Learned estimates of DFT results for known or invented materials:

## orthorhombic In2 Mo1 O8 Sn1 (Cmmm, #65), vacancy on the O sublattice
ML-hybrid DFT (HSE06) results
remark: further charges may be stable
charge-state transition level (0/1−) referenced to the VBM: 2.56 eV

## monoclinic Co2 K1 Se4 Sn1 (P2_1/m, #11)
ML-DFT (r2SCAN) results
formation energy per atom: -0.57 eV atom⁻¹

## In0.125Al0.875As0.0625P0.125Sb0.8125/In0.5625Al0.4375As0.3125Sb0.6875 heterojunction on a (001) Al0.625Ga0.375Sb substrate
ML-HSE06 + SOC results
remark: this method failed a lab check
valence-band edge of In0.125Al0.875As0.0625P0.125Sb0.8125 above that of In0.5625Al0.4375As0.3125Sb0.6875: -0.17 eV

## triclinic Ag3 Cu3 P2 S8 (P1, #1), interstitial H atom, in the growth that favours it most
ML-r²SCAN with HSE06 band edges results
remark: further charges may be stable
formation energy for EF in the middle of the band gap: 1.76 eV

## orthorhombic Cu5 Pd2 S6(110) surface (Pca2_1, #29)
ML-RPBE results
RPBE ΔE_ads(*H): -0.16 eV

## tetragonal C2 N1 Sc1 Zr2(110) surface (I4/mmm, #139)
ML-DFT (r2SCAN) results
electron work function: 3.74 eV

## Cu(111)–orthorhombic perovskite-structured NaTaO3(010) interface
ML-r²SCAN+rVV10 with HSE06 band edges results
n-type Schottky barrier: 0.60 eV

## amorphous Sc66Zr27Si7 oxide
ML-DFT (r2SCAN) results
remark: a learned potential made the glass
static relative permittivity: 20.1